Surrogate-model predictions

* film of orthorhombic RuB$_2$(001) on α-Ge$_3$N$_4$(10-10): ML-r2SCAN+rVV10 (remark: this method failed a lab check: work of separation) work of separation 2.3 J/m²
* Ni(001) on B-ended MoB2(0001) (rhombohedral MoB2 structure): ML-r2SCAN+rVV10 (remark: this method has passed no lab check, and failed one on pairs that react) work of separation 4.8 J/m²
* R-3 Zn2SiO4(11-20) on P-3m1 Ge2As2Te5(0001): ML-r2SCAN+rVV10 work of separation 0.5 J/m²
* film of B2 TiRe(111) on rhombohedral KNdTe$_2$(0001): ML-r2SCAN+rVV10 (remark: this method failed a lab check: work of separation) work of separation 0.8 J/m²
* film of orthorhombic Y$_3$Ge$_4$(001) on bcc Ta(110): ML-r2SCAN+rVV10 work of separation 3.3 J/m²
* film of β-Ta$_2$N(10-10) on monoclinic LaNbO$_4$(110): ML-r2SCAN+rVV10 (remark: this method failed a lab check: work of separation) work of separation 1.7 J/m²
* Pt(001)/rock salt-structured KCl(001) interface: ML-r2SCAN+rVV10 (remark: this method failed a lab check: a work of adhesion's change between two substrates) work of separation 0.5 J/m²
* F-43m GaP(110) on R-3c LaAlO3(11-20): ML-r2SCAN+rVV10 work of separation 1.3 J/m²
* film of hexagonal Cr$_2$AlC(0001) on orthorhombic FeP$_2$(010): ML-r2SCAN+rVV10 (remark: this method failed a lab check: work of separation) work of separation 4.9 J/m²
* film of cubic YPd$_3$(100) on cubic ScAl$_3$(111): ML-r2SCAN+rVV10 work of separation 3.8 J/m²
* TiAl(101)/scheelite-structured LiYF$_4$(112) interface: ML-r2SCAN+rVV10 (remark: this method failed a lab check: a work of adhesion's change between two substrates) work of separation 0.6 J/m²
* film of rock-salt ThP(100) on cubic MgPd(110): ML-r2SCAN+rVV10 work of separation 1.7 J/m²
* film of tetragonal FePt(100) on hexagonal Ti$_2$AlC(0001): ML-r2SCAN+rVV10 work of separation 4.8 J/m²
* film of α-Pt$_2$Si(100) on cubic Fe(100): ML-r2SCAN+rVV10 work of separation 3.6 J/m²
* Ni(001)/W5Si3-structured Mo$_5$Si$_3$(101) interface: ML-r2SCAN+rVV10 (remark: this method has passed no lab check, and failed one on pairs that react) work of separation 4.5 J/m²
* film of orthorhombic AlInN$_2$(100) [wurtzite (11-20)] on orthorhombic Au$_2$O$_3$(010): ML-r2SCAN+rVV10 work of separation 2.9 J/m²
* Cu(001)/CoO-ended delafossite-structured PtCoO$_2$(01−11) interface: ML-r2SCAN+rVV10 (remark: this method has passed no lab check, and failed one on pairs that react) work of separation 2.3 J/m²
* film of L12 ScRh$_3$(100) on cubic NiAl(110): ML-r2SCAN+rVV10 work of separation 4.4 J/m²
* film of orthorhombic IrGe(101) on monoclinic Sc$_2$Si$_2$O$_7$(010): ML-r2SCAN+rVV10 (remark: this method failed a lab check: work of separation) work of separation 1.2 J/m²
* film of cubic LaH$_2$(111) on orthorhombic YF$_3$(101): ML-r2SCAN+rVV10 (remark: this method failed a lab check: work of separation) work of separation 0.9 J/m²
* film of δ-ZnCl$_2$(100) on orthorhombic Cu$_2$CdGeS$_4$(010): ML-r2SCAN+rVV10 work of separation 0.7 J/m²
* Ta(110)/litharge-structured PbO(001) interface: ML-r2SCAN+rVV10 (remark: this method failed a lab check: a work of adhesion's change between two substrates) work of separation 0.8 J/m²
* film of cubic MgAg(100) on fcc Al(111): ML-r2SCAN+rVV10 work of separation 2 J/m²
* film of monoclinic HfTe$_3$(001) on tetragonal Y$_2$BiO$_2$(101): ML-r2SCAN+rVV10 work of separation 0.8 J/m²